Approximate values from a learned model

Calculations on the AlP/AlGaAs (25% Al) heterojunction, (001) orientation, at the in-plane lattice constant of GaAs with ML-HSE06 with spin–orbit coupling (remark: this method failed a lab check) yield a valence band step from the second layer to the first layer of -0.8 eV.
With ML-HSE06 with spin–orbit coupling, we obtain for CdSe0.6875Te0.3125/In0.375Al0.375Ga0.25As on InP(001) (remark: this method failed a lab check) a valence band step from the second layer to the first layer of -0.1 eV.
Calculations on the In$_{0.125}$Ga$_{0.875}$P$_{0.9375}$Sb$_{0.0625}$/SiGe (31.25% Ge) heterojunction, (001) orientation, at the in-plane lattice constant of Si$_{0.25}$Ge$_{0.75}$ with ML-HSE06 with spin–orbit coupling (remark: this method failed a lab check) yield a valence band step from the second layer to the first layer of -0.2 eV.
With ML-HSE06 with spin–orbit coupling, we obtain for the InAlAs (12.5% In)/AlAsP (12.5% P) heterojunction, (001) orientation, at the in-plane lattice constant of GaAs$_{0.0625}$P$_{0.9375}$ (remark: this method failed a lab check) a valence band step from the second layer to the first layer of 0.2 eV.